# Approximate values from a learned model for materials that may not exist

[ML-HSE06] KVO2F2 (P21), Tm on K's site (remark: further charges may be stable; 4f levels left out): transition level ε(+/0) measured from the VBM = 3.27 eV